Machine-learning estimates, not calculations

ML-predicted r²SCAN+rVV10 gives cubic LaPd3 (100) on tetragonal AgGaSe2 (110) (remark: this method failed a lab check: work of separation) a work of separation (WoS) of 1.7 J m-2.
ML-predicted r²SCAN+rVV10 predicts that rhombohedral Pd20Te7 (11-20) on cubic Li (110) has a work of separation (WoS) of 2.3 J m-2.
ML-predicted r²SCAN+rVV10 predicts that SiO2 (100) (P41212) on rhombohedral SrZrN2 (10-14) has a work of separation (WoS) of 2.7 J m-2.
ML-predicted r²SCAN+rVV10 gives Cd (0001) bonded to BeAl2O4 (101) (remark: this method failed a lab check: a work of adhesion's change between two substrates) an interfacial cleavage energy of 0.7 J m-2.
ML-predicted r²SCAN+rVV10 predicts that Fm-3m Au(100) on R3m InGaZnO4(11-20) (remark: this method failed a lab check: work of separation) has a work of separation (WoS) of 1.1 J m-2.
ML-predicted r²SCAN+rVV10 predicts that hexagonal YCu5 (10-10) on orthorhombic ScGe2 (010) has a work of separation (WoS) of 3 J m-2.
ML-predicted r²SCAN+rVV10 predicts that cubic Ac (111) on rhombohedral AlF3 (01-12) (remark: this method failed a lab check: work of separation) has a work of separation (WoS) of 1 J m-2.
ML-predicted r²SCAN+rVV10 gives tetragonal CuBS2 (101) on monoclinic TaON (100) a work of separation (WoS) of 0.8 J m-2.
ML-predicted r²SCAN+rVV10 predicts that rhombohedral SmSI (0001) on rhombohedral Al4C3 (0001) has a work of separation (WoS) of 0.3 J m-2.
ML-predicted r²SCAN+rVV10 gives Fm-3m Rb2PtCl6(100) on R-3m Sr2NI(0001) a work of separation (WoS) of 0.3 J m-2.
ML-predicted r²SCAN+rVV10 predicts that tetragonal Mo2N (101) on tetragonal FeNi (101) has a work of separation (WoS) of 4.6 J m-2.
ML-predicted r²SCAN+rVV10 predicts that rhombohedral HgIn (01-12) on cubic PtAl (100) has a work of separation (WoS) of 1.8 J m-2.
ML-predicted r²SCAN+rVV10 gives cubic YMg (100) on tetragonal AgLaOS (001) (remark: this method failed a lab check: work of separation) a work of separation (WoS) of 3.2 J m-2.
ML-predicted r²SCAN+rVV10 gives cubic LaSn3 (100) on orthorhombic ZnSiN2 (100) (remark: this method failed a lab check: work of separation) a work of separation (WoS) of 2.1 J m-2.
ML-predicted r²SCAN+rVV10 predicts that cubic ZnGa2O4 (100) on tetragonal Cu2HgSiTe4 (001) has a work of separation (WoS) of 1 J m-2.
ML-predicted r²SCAN+rVV10 gives monoclinic Nb2O5 (100) on rhombohedral MgTiO3 (01-12) a work of separation (WoS) of 2.4 J m-2.
ML-predicted r²SCAN+rVV10 predicts that cubic PbS (111) on tetragonal ThCl4 (100) has a work of separation (WoS) of 0.2 J m-2.
ML-predicted r²SCAN+rVV10 gives P21/c MoO2(10-1) on Pm-3m LiTl(110) a work of separation (WoS) of 1.5 J m-2.
ML-predicted r²SCAN+rVV10 predicts that cubic Co2MnGa (111) on cubic Cu (110) has a work of separation (WoS) of 3.9 J m-2.
ML-predicted r²SCAN+rVV10 gives tetragonal Ta3B2 (111) on tetragonal Pt2Si (112) a work of separation (WoS) of 4 J m-2.
ML-predicted r²SCAN+rVV10 predicts that cubic Fe3Al (110) on tetragonal SrNb4O6 (001) has a work of separation (WoS) of 1.8 J m-2.
ML-predicted r²SCAN+rVV10 predicts that cubic LuPd (111) on cubic PrMg (111) has a work of separation (WoS) of 2.2 J m-2.
ML-predicted r²SCAN+rVV10 gives cubic TbHg (111) on orthorhombic RuSb2 (110) (remark: this method failed a lab check: work of separation) a work of separation (WoS) of 2.4 J m-2.
ML-predicted r²SCAN+rVV10 predicts that cubic Sr3BiN (110) on tetragonal ZnSnSb2 (110) has a work of separation (WoS) of 0.9 J m-2.
ML-predicted r²SCAN+rVV10 gives orthorhombic CoB (001) on cubic BN (100) (remark: this method failed a lab check: work of separation) a work of separation (WoS) of 3.2 J m-2.
ML-predicted r²SCAN+rVV10 gives Pa-3 PdSb2(110) on I41/amd YSi2(101) a work of separation (WoS) of 1.9 J m-2.
ML-predicted r²SCAN+rVV10 predicts that tetragonal Sn (100) on rhombohedral KNO3 (11-20) (remark: this method failed a lab check: work of separation) has a work of separation (WoS) of 0.3 J m-2.
ML-predicted r²SCAN+rVV10 predicts that monoclinic TiO (001) on cubic RuAl (110) has a work of separation (WoS) of 3.3 J m-2.
ML-predicted r²SCAN+rVV10 predicts that monoclinic BiSe2 (10-1) on tetragonal Ca4As2O (101) has a work of separation (WoS) of 1.1 J m-2.
ML-predicted r²SCAN+rVV10 gives Im-3m Li(100) on P63/mcm Y5Si3(10-10) a work of separation (WoS) of 1.5 J m-2.
ML-predicted r²SCAN+rVV10 gives hexagonal Ni3N (0001) on cubic HoTl (111) a work of separation (WoS) of 3.3 J m-2.
ML-predicted r²SCAN+rVV10 gives cubic LaSn3 (100) on cubic YAg (100) a work of separation (WoS) of 2.6 J m-2.